Estimates, from a fitted model

compound | ML-estimated Debye temperature [K]
PtNb = 363
Rh2Mg = 323
HfGa4Mo2 = 374
Ba0.6Sn0.4S0.93Te0.07 = 204
TaGa = 326
AlRh2 = 382
NaCaP = 409
ReP = 398
Co3H2 = 552
Co2Tm2Si = 297
Na6Si2S7 = 296
Y0.03Zr0.97 = 278
Ir3Ba = 157
SnIn = 137
Co15I2S15 (Pm-3m) = 349
Ba2S3As2O2 = 222
Cr0.8Ni0.2 = 517
Br3SAs = 128
Si0.85Sn0.15 = 475
Co0.7Fe1.3CrGa = 420
ScClO = 358
Hg0.8Pb0.2 (P63/mmc) = 77.5
SbF5 = 234
SrAl0.56Ga0.44Ge = 282